To the reader: each result here is what a machine-learned model estimates the named functional would give, not a calculation or measurement. Some random noise has been added.

Next is a W interstitial adjacent to a substitutional Re atom in Ge, where surrogate HSE06 puts the binding energy (positive if they attract) (between neutral defects) at 2.3 eV.
The surrogate r²SCAN interfacial segregation energy for the Zn_i defect at the interface of germanium (111) with an overlayer of dinickel silicide (remark: an idealized interface) is -2.57 eV.
Next is manganese at an interstitial site at the germanium (111) face beneath a layer of tungsten digermanide (MoSi2 type) (remark: an idealized interface), where surrogate r²SCAN puts the segregation energy (negative when the best interface site is more stable than a site inside the semiconductor) at -2.3 eV.
In this work, the pair binding energy for neutral pair from neutral constituents (energy released on pairing) for a defect pair of a hafnium interstitial and a substitutional chlorine impurity at the oxygen site in cubic Y2O3 at the surrogate HSE06 level is -0.73 eV.
The relaxed interfacial work of separation that surrogate r2SCAN+rVV10 assigns to the interface between cadmium (0001) and zirconium carbide (001) containing an amount of phosphorus equivalent to 0.60 ML (remark: this method has passed no lab check, and failed one on pairs that react) is 0.4 J/m².
Q: What is the surrogate r²SCAN work of separation (relaxed separated slabs minus the joined interface, per unit area, with the impurity on its preferred side) for the gallium (010)/cobalt monosilicide (001) junction incorporating 5.2 atoms/nm² of sulfur (remark: not checked against measurements)? A: 1.16 J/m².
